- Fe(110) [Im-3m] contact on CaZnF4(101) [I4_1/a], lattice match 2: ML-r²SCAN+rVV10 with HSE06 band edges (remark: this method failed a lab check) Schottky barrier Φn 2.33 eV
- LaBi(100) [Fm-3m] contact on ZnGa2O4(100) [Fd-3m]: ML-r²SCAN+rVV10 with HSE06 band edges (remark: this method failed a lab check) Schottky barrier Φn 0.42 eV
- P-3m1 PtSe2(0001) on Ima2 Sr2In2O5(100): ML-r²SCAN+rVV10 with HSE06 band edges (remark: this method failed a lab check) Schottky barrier Φn 1.41 eV
- R-3m Bi(0001) on P3221 SiO2(01-11): ML-r²SCAN+rVV10 with HSE06 band edges (remark: this method failed a lab check) Schottky barrier Φn 3.31 eV
- Pd(111) [Fm-3m] contact on ZnIn2Te4(100) [I-4]: ML-r²SCAN+rVV10 with HSE06 band edges (remark: this method failed a lab check) Schottky barrier Φn 0.99 eV
- P-3m1 ZrTe2(0001) on P-3m1 Ge2As2Te5(0001): ML-r²SCAN+rVV10 with HSE06 band edges (remark: this method failed a lab check) Schottky barrier Φn 0.42 eV
- Co(10-11) [P6_3/mmc] contact on ZnS(110) [F-43m]: ML-r²SCAN+rVV10 with HSE06 band edges (remark: this method failed a lab check) Schottky barrier Φn 1.12 eV
- Nb2GaC(0001) [P6_3/mmc] contact on InSb(100) [F-43m]: ML-r²SCAN+rVV10 with HSE06 band edges (remark: this method failed a lab check) Schottky barrier Φn -0.04 eV
- RuAl(110) [Pm-3m] contact on SrF2(111) [Fm-3m]: ML-r²SCAN+rVV10 with HSE06 band edges (remark: this method failed a lab check) Schottky barrier Φn 3.12 eV
- Ti5Te4(110) [I4/m] contact on MgPSe3(0001) [R-3]: ML-r²SCAN+rVV10 with HSE06 band edges (remark: this method failed a lab check) Schottky barrier Φn 0.70 eV
- Ti3SiC2(0001) [P6_3/mmc] contact on Cu2ZnGeS4(001) [I-42m]: ML-r²SCAN+rVV10 with HSE06 band edges (remark: this method failed a lab check) Schottky barrier Φn 0.91 eV
- MoP2(010) [Cmc2_1] contact on BaMg2Sb2(0001) [P-3m1]: ML-r²SCAN+rVV10 with HSE06 band edges (remark: this method failed a lab check) Schottky barrier Φn 0.72 eV
- Cmc21 MoP2(010) on Pmc21 AlGaN2(110) [wurtzite (10-10)], fit 2: ML-r²SCAN+rVV10 with HSE06 band edges (remark: this method failed a lab check) Schottky barrier Φn 1.49 eV
- Os(0001) [P6_3/mmc] contact on CdSnP2(110) [I-42d]: ML-r²SCAN+rVV10 with HSE06 band edges (remark: this method failed a lab check) Schottky barrier Φn 0.06 eV
- SrTl(110) [Pm-3m] contact on Rb2HgO2(001) [I4/mmm]: ML-r²SCAN+rVV10 with HSE06 band edges (remark: this method failed a lab check) Schottky barrier Φn 0.48 eV
- Ag2F(10-10) [P-3m1] contact on AlF3(01-12) [R-3c]: ML-r²SCAN+rVV10 with HSE06 band edges (remark: this method failed a lab check) Schottky barrier Φn 3.60 eV
- In(110) [I4/mmm] contact on Ca2NCl(0001) [R-3m]: ML-r²SCAN+rVV10 with HSE06 band edges (remark: this method failed a lab check) Schottky barrier Φn 1.51 eV
- TaS2(0001) [P6_3/mmc] contact on PbF2(110) [Fm-3m], lattice match 4: ML-r²SCAN+rVV10 with HSE06 band edges (remark: this method failed a lab check) Schottky barrier Φn 4.16 eV
- AuSn(10-11) [P6_3/mmc] contact on Zn2SnO4(001) [Imma] [spinel (100)]: ML-r²SCAN+rVV10 with HSE06 band edges (remark: this method failed a lab check) Schottky barrier Φn 0.23 eV
- Ta2N(10-10) [P-31m] contact on NbRuSb(110) [F-43m]: ML-r²SCAN+rVV10 with HSE06 band edges (remark: this method failed a lab check) Schottky barrier Φn 0.45 eV
- K(110) [Im-3m] contact on SiC2N4(100) [Pn-3m], lattice match 3: ML-r²SCAN+rVV10 with HSE06 band edges (remark: this method failed a lab check) Schottky barrier Φn 2.08 eV
- MoSi2(001) [I4/mmm] contact on SrO2(001) [I4/mmm]: ML-r²SCAN+rVV10 with HSE06 band edges (remark: this method failed a lab check) Schottky barrier Φn 3.28 eV
- P6/mmm ScB2(10-11) on P42/mmc PtS(101): ML-r²SCAN+rVV10 with HSE06 band edges (remark: this method failed a lab check) Schottky barrier Φn 0.71 eV
- LaMg3(100) [Fm-3m] contact on Sr2TiO4(001) [I4/mmm]: ML-r²SCAN+rVV10 with HSE06 band edges (remark: this method failed a lab check) Schottky barrier Φn -0.06 eV
- SrNb4O6(001) [P4/mmm] contact on KLaTe2(01-12) [R-3m]: ML-r²SCAN+rVV10 with HSE06 band edges (remark: this method failed a lab check) Schottky barrier Φn 0.43 eV
- MoSi2(101) [I4/mmm] contact on Bi2Te3(0001) [R-3m]: ML-r²SCAN+rVV10 with HSE06 band edges (remark: this method failed a lab check) Schottky barrier Φn -0.69 eV
- LaCu2(10-11) [P6/mmm] contact on HfSiO4(101) [I4_1/amd]: ML-r²SCAN+rVV10 with HSE06 band edges (remark: this method failed a lab check) Schottky barrier Φn 2.56 eV
- Pd5B2(201) [C2/c] contact on MgTi2O5(001) [Cmcm]: ML-r²SCAN+rVV10 with HSE06 band edges (remark: this method failed a lab check) Schottky barrier Φn 1.17 eV
- SrHg(110) [Pm-3m] contact on CdSe(10-10) [P6_3mc]: ML-r²SCAN+rVV10 with HSE06 band edges (remark: this method failed a lab check) Schottky barrier Φn -0.19 eV
- TiAlN2(001) [P4/mmm] [rock salt (100)] contact on Ge(110) [Fd-3m]: ML-r²SCAN+rVV10 with HSE06 band edges (remark: this method failed a lab check) Schottky barrier Φn 0.98 eV
- Im-3m W(111) on R-3 NiTiO3(0001): ML-r²SCAN+rVV10 with HSE06 band edges (remark: this method failed a lab check) Schottky barrier Φn 0.93 eV
- Fm-3m Ag(110) on P-43m Cu3NbS4(100): ML-r²SCAN+rVV10 with HSE06 band edges (remark: this method failed a lab check) Schottky barrier Φn 0.71 eV